At the ML-r²SCAN+rVV10 level, Ba3UVS6 (R-3c) shows a CBM effective mass of 5 mₑ.
According to ML-r²SCAN+U, Mo2U3Ca6K9O21 (R3m) has a CBM effective mass of 2.3 mₑ.
According to ML-r²SCAN+rVV10, Rb2N3I (P4/mbm) has a CBM effective mass of 0.7 mₑ.
At the ML-r²SCAN+rVV10 level, Hg5Re2O10 (P21/c) shows a CBM effective mass of 1.1 mₑ.
At the ML-r²SCAN, without spin-orbit coupling, over all directions level, NH4GeAlO4 (Pna2_1) shows a CBM effective mass of 0.5 mₑ.
At the ML-r²SCAN+U level, NbRhBa2O6 (C2/m) shows a CBM effective mass of 0.6 mₑ.
According to ML-DFT (r2SCAN), Cs2Tl2PtO6 (C2/m) has a CBM effective mass of 0.6 mₑ.
According to ML-r²SCAN+rVV10, ThP2O6F2 (P-3m1) has a CBM effective mass of 5 mₑ.
At the ML-r²SCAN+U level, CrMnSb2O8 (Cm) shows a CBM effective mass of 2.6 mₑ.
According to ML-DFT (r2SCAN), Na4AlH22C12S4N3 (P-3) has a CBM effective mass of 1.8 mₑ.
At the ML-r²SCAN+U level, CoV2O10P2 (P2_1/c) shows a CBM effective mass of 10 mₑ.
According to ML-DFT (r2SCAN), Ta4As2Pb3O18 (C2) has a CBM effective mass of 1.2 mₑ.